Properties predicted by machine learning (not first-principles results):

[ML-r²SCAN+U+rVV10] Fe₃V₂Ti₄Sb₃O₂₄ [P-1]: electron density-of-states effective mass = 8.4 m_0